Q: What does ML-r2SCAN meta-GGA give for Al₄Si₂Pd₂Ru₆Pt₃Rh (Cmmm, orthorhombic)?
A: The mean sound speed is 3.55 km s⁻¹.

Task: estimate the ML-r2SCAN meta-GGA result for Be₃₁CoO₃₂ (Fmm2, orthorhombic).
Answer: V/N 7.59 Å³ per atom

Task: estimate the ML-r2SCAN meta-GGA result for SrIn₃ (Cmcm, orthorhombic).
Answer: lowest Drude plasma frequency 3.58 eV

Q: What does ML-r2SCAN meta-GGA give for Ga₇Cu₁₇BTe₇S₁₈ (Cc, monoclinic)?
A: The lowest Drude plasma frequency is 1.29 eV.

Q: What does ML-r2SCAN meta-GGA give for Sr₄GaFe₆CoGe₈ (Cm, monoclinic)?
A: The lowest plasmon energy is 14.8 eV.

Q: What does ML-r2SCAN meta-GGA give for Nb₃Pd₂Zn (P4/mmm, tetragonal)?
A: The dielectric loss factor ε″ at 633 nm wavelength is 23.6.

Q: What does ML-r2SCAN meta-GGA give for Sr₃CaReMoO₉ (P1, triclinic)?
A: The elastic stiffness C12 is 108 GPa.

Q: What does ML-r2SCAN+U and HSE06 give for TiFe₂B₂MoO₁₀ (Pc, monoclinic)?
A: The longitudinal piezoelectric d constant maximised over direction is 3.9 pC/N.

Q: What does ML-r2SCAN+rVV10 and r2SCAN give for K₃TaS₄ (Pnma, orthorhombic)?
A: The dimensionless Fröhlich hole–phonon coupling constant is 5.5.

Q: What does ML-r2SCAN meta-GGA give for PuZr₃Ga₄Hg₉Sb₂ (P4/mmm, tetragonal)?
A: The −Re(ε)/Im(ε) at a wavelength of 633 nm is 0.11.

Q: What does ML-r2SCAN+rVV10 give for Sn2Se3S (Pm)?
A: The predicted aV (lowest direct gap) is 1.23 eV.

Q: What does ML-r2SCAN+rVV10 shifted to the HSE06 gap give for In₃SBr₇ (P3m1, trigonal)?
A: The birefringence at 589 nm is 0.041.

Q: What does ML-r2SCAN meta-GGA give for LaCoN (P4₂/mmc, tetragonal)?
A: The dielectric loss factor ε″ at 633 nm wavelength is 13.9.

Task: estimate the ML-r2SCAN meta-GGA result for La₃ONTe₂ (C2/m, monoclinic) (at 300 kelvin).
Answer: phonon frequency below which 90% of the heat is carried 153 cm^-1

Task: estimate the ML-r2SCAN+rVV10 result for AuIn5Se8 (C2) (at 300 K).
Answer: percentage contribution of four-phonon processes to the scattering of heat-carrying phonons 26.2

Q: What does ML-r2SCAN+rVV10 give for Fm-3m MgS (100)/R-3m Ba₃Nb₂O₈ (0001)?
A: The minimum interfacial distance is 2.07 angstrom.